Estimates for ideal, clean interfaces

P-3m1 HfTe2(0001)/P63/mmc Tc(0001) was studied in ML-estimated r²SCAN+rVV10, where its work of separation equals 1.4 J/m². C2/m TiO(201)/Fm-3m SrF2(110) was studied in ML-estimated r²SCAN+rVV10 (remark: this method failed a lab check: work of separation), where its work of separation equals 1.1 J/m². the BaWO4(101) (scheelite type)/Re(0001) interface was studied in ML-estimated r²SCAN+rVV10 (remark: this method failed a lab check: a work of adhesion's change between two substrates), where its work of separation equals 0.6 J/m². Within ML-estimated r²SCAN+rVV10, Fm-3m Pt(100)/Im-3m K(110) is found to have a work of separation of 1.7 J/m². Pm-3m Pd3Sn(111)/Pm-3m TaIr3(111) was studied in ML-estimated r²SCAN+rVV10, where its work of separation equals 4.4 J/m². I4/mcm Zr2Ni(101)/P63mc AlN(10-10) was studied in ML-estimated r²SCAN+rVV10 (remark: this method failed a lab check: work of separation), where its work of separation equals 3 J/m². Within ML-estimated r²SCAN+rVV10, Pm-3m HfRu(100)/P63mc ZnO(10-10) (remark: this method failed a lab check: work of separation) is found to have a work of separation of 2.9 J/m². Cmcm VB(010) on Cmce Ba2PdF6(100) was studied in ML-estimated r²SCAN+rVV10 (remark: this method failed a lab check: work of separation), where its work of separation equals 1.8 J/m².